Estimates, from a fitted model

# ML-estimated band gap energy [eV]; ML-estimated bulk modulus [GPa]; ML-estimated average atomic volume [Å³]; ML-estimated θ_D [K]
Ba2GaSbS4.6Te0.4: 2.2 39.3 27.6 223
monoclinic Li2Al1.95Ga0.05GeSe6 [Cc, monoclinic]: 2.8 31.6 23.9 248
Bi0.9Sb0.1S: 0.57 41.1 26.7 171
Zn1.92Fe0.08PN3 [Cmc21]: 3.5 188 10.66 625
Sm2Pt1.95Mn0.05O7: 1.7 208 12.42 395
Cu3Te1.4Ba0.6Br2O6: 2.0 40.4 17.58 244
orthorhombic EuHgSiSe4 [Ama2, orthorhombic]: 2.2 37.4 26.9 177
Ba0.96Sr0.04TiSiO5: 3.5 108 13.09 482
HfCdO3 [Pnma]: 4.1 176 12.39 413
Sn2SbS1.41Se0.59I3: 1.6 20.7 33.2 146
CsTa3(TeO6)2: 3.9 76 15.46 303
Li2HfWO6: 3.9 125 10.67 457
Ba0.99Eu0.01Cd2P2: 1.3 55 25.2 266
KIn0.9Ga0.1Se2: 2.5 23.0 29.5 176
La0.98Fe0.92Ga0.08O3: 2.3 170 12.09 464
KSiAsS5: 2.6 18.1 25.1 231